Q: What does an ML model of a learned potential give for a-La₀.₅₅Si₀.₃₉Y₀.₀₆O₁.₆₉₅?
A: The mass density is 5.0 g cm⁻³.

Task: estimate the ML-r²SCAN result for tetragonal Sc₂PdO₅ (scandium palladium oxide) (#87).
Answer: G-modulus 57 GPa